Machine-learning estimates, not calculations

P-6m2 MoP(10-11) on Immm CsS(011) | surrogate r2SCAN+rVV10 (remark: this method failed a lab check: work of separation) | work of separation W_sep 0.72 J m⁻²
PdTe(10-10) on Bi2O2Se(103) | surrogate r2SCAN+rVV10 (remark: this method failed a lab check: work of separation) | work of separation W_sep 0.42 J m⁻²
Rb2Se(110) on tetragonal PbTiO3(210) | surrogate r2SCAN+rVV10 | work of separation W_sep 1.07 J m⁻²
I4/mmm Na4OI2(001) on P4/nmm BaHfN2(001) | surrogate r2SCAN+rVV10 | work of separation W_sep 0.26 J m⁻²
LaZn(110) on TaN(11-20) [P-6m2] | surrogate r2SCAN+rVV10 | work of separation W_sep 3.61 J m⁻²
Fd-3m YNi2(111) on C2/c GdNbO4(010) | surrogate r2SCAN+rVV10 (remark: this method failed a lab check: work of separation) | work of separation W_sep 1.85 J m⁻²
Fm-3m HoN(100) on Fm-3m K2PtCl6(100) | surrogate r2SCAN+rVV10 | work of separation W_sep 0.38 J m⁻²
NbP(001) on HfW2(100) | surrogate r2SCAN+rVV10 | work of separation W_sep 4.48 J m⁻²
Pm-3m RuAl(110) on P4/mmm CuAu(001) | surrogate r2SCAN+rVV10 | work of separation W_sep 3.8 J m⁻²
TiN(100) on LaOF(100) | surrogate r2SCAN+rVV10 (remark: this method failed a lab check: work of separation) | work of separation W_sep 1 J m⁻²
C2/m Al2O3(100) on F-43m BeTe(100) | surrogate r2SCAN+rVV10 | work of separation W_sep 0.88 J m⁻²
Ag2F(10-10) on PrHg(110) | surrogate r2SCAN+rVV10 | work of separation W_sep 2.65 J m⁻²
Ti3AlN(110) on Cu3TaSe4(110) | surrogate r2SCAN+rVV10 (remark: this method failed a lab check: work of separation) | work of separation W_sep 2.62 J m⁻²
Pm-3n W(111) on P-3m1 HfTe2(0001) | surrogate r2SCAN+rVV10 | work of separation W_sep 2.06 J m⁻²
CaI2(0001) on rhombohedral LaAlO3(01-12) | surrogate r2SCAN+rVV10 | work of separation W_sep 0.29 J m⁻²
C2/m Nb2Se(100) on Im-3m Fe(110) | surrogate r2SCAN+rVV10 | work of separation W_sep 3.02 J m⁻²
Nb3Si(110) on TaN(10-10) [P-62m] | surrogate r2SCAN+rVV10 | work of separation W_sep 5.35 J m⁻²
Fm-3m Yb(100) on P4/nmm PbBrF(001) | surrogate r2SCAN+rVV10 (remark: this method failed a lab check: work of separation) | work of separation W_sep 0.54 J m⁻²
Zr2Si(101) on IrSi(101) | surrogate r2SCAN+rVV10 | work of separation W_sep 3.67 J m⁻²
NaTmS2(10-14) on Ag2SO4(011) | surrogate r2SCAN+rVV10 | work of separation W_sep 1.05 J m⁻²
Fd-3m NdPt2(100) on P63/mmc PtSn(10-10) | surrogate r2SCAN+rVV10 | work of separation W_sep 2.65 J m⁻²
rock-salt NbN(100) on In4Sn3O12(01-1) | surrogate r2SCAN+rVV10 (remark: this method failed a lab check: work of separation) | work of separation W_sep 2.28 J m⁻²
P-6m2 TaN(10-10) on Cmcm VB(010) | surrogate r2SCAN+rVV10 | work of separation W_sep 5.15 J m⁻²
ZrIr3(100) on Ni3N(0001) | surrogate r2SCAN+rVV10 | work of separation W_sep 4.88 J m⁻²
Ru(10-10) on ScPd3(100) | surrogate r2SCAN+rVV10 | work of separation W_sep 4.44 J m⁻²
FeP2(101) on AlGaAs2(001) [zincblende (100)] | surrogate r2SCAN+rVV10 | work of separation W_sep 1.61 J m⁻²
WC(11-20) on Ni2Si(001) | surrogate r2SCAN+rVV10 | work of separation W_sep 5.07 J m⁻²
NbIr(101) on IrSi(011) | surrogate r2SCAN+rVV10 | work of separation W_sep 3.81 J m⁻²
TiW(110) [bcc (110)] on YScO3(100) | surrogate r2SCAN+rVV10 (remark: this method failed a lab check: work of separation) | work of separation W_sep 2.18 J m⁻²
Ti3O(10-11) on Ba2SnO4(001) | surrogate r2SCAN+rVV10 (remark: this method failed a lab check: work of separation) | work of separation W_sep 1.76 J m⁻²
TiTc(100) on NaRhO2(10-14) | surrogate r2SCAN+rVV10 (remark: this method failed a lab check: work of separation) | work of separation W_sep 4.48 J m⁻²
BiNbO4(010) on cubic CdS(110) | surrogate r2SCAN+rVV10 | work of separation W_sep 0.5 J m⁻²